Values estimated by a neural network for known or invented materials (not first-principles results):

With ML-r²SCAN+rVV10 with HSE06 band edges, we obtain for CuAu(101) on GaN(11−20) (wurtzite structure) an electron barrier of 1.45 eV.
Calculations on the Pd (111)–lithiophosphate-type Li₃PO₄ (110) interface with ML-r²SCAN+rVV10 with HSE06 band edges yield an electron barrier of 5.18 eV.